Estimates for ideal, clean interfaces

hexagonal NbN(10-12) on an orthorhombic CaTi2O4(001) substrate by ML-estimated r²SCAN+rVV10 -> W_sep 2.36 J/m²
Fd-3m ScNi2(111) on Pm-3m Pd3Sn(111) by ML-estimated r²SCAN+rVV10 -> W_sep 3.46 J/m²
tetragonal Fe2B(001) on a polar orthorhombic ZrO2(110) substrate by ML-estimated r²SCAN+rVV10 (remark: this method failed a lab check: work of separation) -> W_sep 1.96 J/m²
cubic CoSi2(110) on a cubic YMg(100) substrate by ML-estimated r²SCAN+rVV10 -> W_sep 3.3 J/m²
tetragonal BaTe3(100) on a cubic InP(110) substrate by ML-estimated r²SCAN+rVV10 -> W_sep 0.44 J/m²
hexagonal La(0001) on a β-Co(110) substrate by ML-estimated r²SCAN+rVV10 -> W_sep 3.68 J/m²
orthorhombic CuTe(001) on a tetragonal AlInAs2(001) [zincblende (100)] substrate by ML-estimated r²SCAN+rVV10 (remark: this method failed a lab check: work of separation) -> W_sep 0.37 J/m²
B2 YbIn(110) on an orthorhombic Bi2TeO6(010) substrate by ML-estimated r²SCAN+rVV10 (remark: this method failed a lab check: work of separation) -> W_sep 3.16 J/m²
hexagonal Pt2Si3(0001) on a TiSi2(010) (Cmcm) substrate by ML-estimated r²SCAN+rVV10 -> W_sep 3.23 J/m²
cubic ScAl3(111) on a L12 PaIr3(111) substrate by ML-estimated r²SCAN+rVV10 -> W_sep 4.27 J/m²
orthorhombic BaAg2(121) on a columbite-type MgNb2O6(100) substrate by ML-estimated r²SCAN+rVV10 (remark: this method failed a lab check: work of separation) -> W_sep 1.78 J/m²
orthorhombic perovskite SrNbO3(010) on a cubic ScAl3(100) substrate by ML-estimated r²SCAN+rVV10 -> W_sep 2.43 J/m²
orthorhombic Nb2B3(010) on a rhombohedral Y2C(10-14) substrate by ML-estimated r²SCAN+rVV10 -> W_sep 2.68 J/m²
Pna21 BiInO3(010) on R3m GeTe(11-20) by ML-estimated r²SCAN+rVV10 -> W_sep 0.61 J/m²
antifluorite Rh2P(110) on a rhombohedral AgInO2(01-12) substrate by ML-estimated r²SCAN+rVV10 (remark: this method failed a lab check: work of separation) -> W_sep 1.26 J/m²
rock-salt NbN(100) on a trigonal IrGe4(10-10) substrate by ML-estimated r²SCAN+rVV10 -> W_sep 1.6 J/m²
hexagonal Zr(0001) on a tetragonal ZnGa2Te4(100) substrate by ML-estimated r²SCAN+rVV10 (remark: this method failed a lab check: work of separation) -> W_sep 1.85 J/m²
body-centered cubic Li(110) on a cubic TmAu(111) substrate by ML-estimated r²SCAN+rVV10 -> W_sep 1.67 J/m²
hexagonal Ta2AlC(0001) on a hexagonal YCu5(10-10) substrate by ML-estimated r²SCAN+rVV10 -> W_sep 3.85 J/m²
I4/mmm ZrH2(101) on Fm-3m Pt(110) by ML-estimated r²SCAN+rVV10 -> W_sep 4.18 J/m²
Pm-3m ScPt3(100) on Im-3m Mo(111) by ML-estimated r²SCAN+rVV10 -> W_sep 4.51 J/m²
Mo-terminated Mo3Si(110)–Sb(0001) interface by ML-estimated r²SCAN+rVV10 (remark: this method has passed no lab check, and failed one on pairs that react) -> W_sep 3.15 J/m²
cubic NiAl(110) on a ζ-Fe2N-type W2C(010) substrate by ML-estimated r²SCAN+rVV10 -> W_sep 4.07 J/m²
tetragonal Hf5Te4(110) on an orthorhombic Pd2B(010) substrate by ML-estimated r²SCAN+rVV10 -> W_sep 1.79 J/m²